Estimated by a model fitted to DFT

hexagonal Hf5Ge3 (10-11) on fluorite ThO2 (110); estimated r2SCAN+rVV10 (remark: this method failed a lab check: work of separation); work of separation: 1.72 J m-2
tetragonal YPO4 (100) on hexagonal CdS (10-10); estimated r2SCAN+rVV10; work of separation: 0.47 J m-2
Fm-3m LaMg3(100) on I4/mmm Pt2Si(100); estimated r2SCAN+rVV10; work of separation: 3 J m-2
fcc Al (111) on cubic AlP (110); estimated r2SCAN+rVV10 (remark: this method failed a lab check: work of separation); work of separation: 0.96 J m-2
tetragonal CuAu (001) on orthorhombic Sr3Sn2O7 (100); estimated r2SCAN+rVV10 (remark: this method failed a lab check: work of separation); work of separation: 1.18 J m-2
I-42d CuGaSe2(110) on Pnma Ca3AsN(100); estimated r2SCAN+rVV10; work of separation: 0.81 J m-2
trigonal BaMg2Sb2 (0001) on monoclinic HgCdO2 (11-1); estimated r2SCAN+rVV10; work of separation: 1.18 J m-2
orthorhombic CrB (010) on orthorhombic CaAg (001); estimated r2SCAN+rVV10; work of separation: 2.19 J m-2